formula, space group, system, theory, result
Au3Ag4Ga19Mg2(20-25) surface, R-3m, -, ML-r²SCAN, NH3 adsorption energy using the regularized-restored SCAN (r²SCAN) functional -0.9 eV
CoTa10YC10(110) surface, P4mm, -, ML-r²SCAN, r²SCAN ΔE_ads(H) -0.7 eV
Ru4Sc11(111) surface, Fm-3m, -, ML-RPBE, RPBE ΔE_ads(*N) -2.2 eV
Co4GaTa8B3(001) surface, Pmm2, -, an ML model of the study of adsorption in HSE06 (starting from r2SCAN's structures), sulfur adsorption energy calculated with the HSE06 hybrid functional -3.3 eV
W2Ti4Ge5(110) surface, Ibam, -, an ML model of the study of adsorption in HSE06 (starting from r2SCAN's structures), sulfur adsorption energy calculated with the HSE06 hybrid functional -2.3 eV
Ti3O4(112) surface, I4/mmm, -, an ML model of the study of adsorption in HSE06+D4 (starting from r2SCAN's structures), HSE06+D4 adsorption energy of oxygen -2.1 eV
Zr6C4As(150) surface, Cmcm, -, ML-r²SCAN, r²SCAN ΔE_ads(S) -3.6 eV
PtLa2As(110) surface, P4/mmm, -, ML-RPBE, RPBE Ead(CO) -1.0 eV
ZnW, Pm-3m, (110) surface, ML-RPBE, RPBE ΔE_ads(*O) -1.2 eV
Cd3PdLi(041) surface, Pbam, -, ML-RPBE, RPBE ΔE_ads(*O) 0.3 eV
InTiN2, P2/c, (10-1) surface, an ML model of the study of adsorption in HSE06+D4 (starting from r2SCAN's structures), HSE06+D4 adsorption energy of hydrogen -0.6 eV
Al5BiTe5, C2/m, (010) surface, ML-r²SCAN, r²SCAN ΔE_ads(H) -0.1 eV
AgGa4K3S8(100) surface, P21/c, -, an ML model of the study of adsorption in HSE06 (starting from r2SCAN's structures), sulfur adsorption energy calculated with the HSE06 hybrid functional 0.8 eV
Hg2AgBTe4(121) surface, I-4, -, an ML model of the study of adsorption in HSE06+D4 (starting from r2SCAN+rVV10's structures), CO adsorption energy (HSE06+D4) -0.6 eV
Au9Pt3Zn2(211) surface, P4/mmm, -, ML-RPBE, RPBE Ead(OH) 0.6 eV
Ga2KGe(001) surface, P4/nmm, -, ML-RPBE, RPBE ΔE_ads(*N) 1.1 eV
FeY3PrB3O12(10-11) surface, P-62m, -, ML-RPBE, RPBE ΔE_ads(*H) -0.6 eV
GaSr2Ba8(001) surface, C2/m, -, ML-r²SCAN, CO adsorption energy using the regularized-restored SCAN (r²SCAN) functional -1.5 eV
UTh2In2O10(0001) surface, R-3m, -, an ML model of the study of adsorption in HSE06+D4 (starting from r2SCAN's structures), CH3 adsorption energy (HSE06+D4) 1.0 eV
Zr2Sc2CsN5(012) surface, P21/m, -, an ML model of the study of adsorption in HSE06 (starting from r2SCAN+rVV10's structures), sulfur adsorption energy calculated with the HSE06 hybrid functional -1.3 eV
Rh3Fe5(221) surface, Cmmm, -, "ML-BEEF-vdW, on RPBE's structures", H adsorption energy (BEEF-vdW) -0.5 eV
Sn4Mg7(001) surface, Immm, -, "ML-BEEF-vdW, on RPBE's structures", O adsorption energy (BEEF-vdW) -1.1 eV
RhY6Te5(20-1) surface, C2/m, -, ML-RPBE, RPBE Ead(OOH) 2.0 eV
Ho2Pd2V, P4/mbm, (201) surface, ML-RPBE, RPBE ΔE_ads(*O) -2.5 eV